Formula, Theory, Remark, Result
hexagonal aluminum nitride (10-10)/cubic cadmium telluride (110) heterostructure, ML-r2SCAN+rVV10 with HSE06 band edges, -, valence band offset (AlN relative to CdTe) -1.63 eV
trigonal germanium dioxide (10-10)/trigonal BaMg2Bi2 (0001) heterostructure, ML-r2SCAN+rVV10 with HSE06 band edges, -, valence band offset (GeO2 relative to BaMg2Bi2) -4.41 eV
cubic TiPtGe (100)/cubic calcium telluride (100) heterostructure, ML-r2SCAN+rVV10 with HSE06 band edges, -, valence band offset (TiPtGe relative to CaTe) 1.03 eV
cubic lead telluride (111)/rhombohedral RbErS2 (0001) heterostructure, ML-r2SCAN+rVV10 with HSE06 band edges, 4f levels left out, valence band offset (PbTe relative to RbErS2) 1.15 eV